Approximate values from a learned model for possibly hypothetical materials

ML-r2SCAN+U run on PbCo3(V2O7)2 (P21/c) finished: predicted rate of change of the minimum vertical gap with the natural logarithm of volume = 2.01 eV
ML-r2SCAN+rVV10 run on monoclinic ordered Mg₀.₈Zn₀.₂S (P2₁, No. 4) finished: predicted rate of change of the minimum vertical gap with the natural logarithm of volume = -4.83 eV
ML-r2SCAN+rVV10 run on orthorhombic ZrSnTe₃ (Pnma, No. 62) finished: predicted rate of change of the minimum vertical gap with the natural logarithm of volume = 1.32 eV
ML-DFT (r2SCAN) run on Ag3Ir(NO2)6 (R-3m) finished: predicted rate of change of the minimum vertical gap with the natural logarithm of volume = 2.66 eV
ML-DFT (r2SCAN) run on rhombohedral Sr₃CdOsO₆ (R3̄c, No. 167) finished: predicted rate of change of the minimum vertical gap with the natural logarithm of volume = 0.58 eV
ML-r2SCAN+rVV10 run on RaSe3 (P4/mmm) finished: predicted rate of change of the minimum vertical gap with the natural logarithm of volume = 0.36 eV
ML-DFT (r2SCAN) run on monoclinic BaSbF₅ (C2/c, No. 15) finished: predicted rate of change of the minimum vertical gap with the natural logarithm of volume = -0.67 eV
ML-r2SCAN+rVV10 run on rhombohedral SrLi₈Lu₂MgP₆ (R3m, No. 160) finished: predicted rate of change of the minimum vertical gap with the natural logarithm of volume = 1.03 eV
ML-r2SCAN+U run on triclinic SrNiMo(PO₄)₂F₂ (P1̄, No. 2) finished: predicted rate of change of the minimum vertical gap with the natural logarithm of volume = -0.14 eV
ML-DFT (r2SCAN) run on AgHF2 (I4/mcm) finished: predicted rate of change of the minimum vertical gap with the natural logarithm of volume = 0.70 eV
ML-DFT (r2SCAN) run on orthorhombic CaGe₂O₅ (Cmcm, No. 63) finished: predicted rate of change of the minimum vertical gap with the natural logarithm of volume = -8.42 eV
ML-DFT (r2SCAN) run on trigonal AsSnTaO₆ (P3̄1c, No. 163) finished: predicted rate of change of the minimum vertical gap with the natural logarithm of volume = 5.32 eV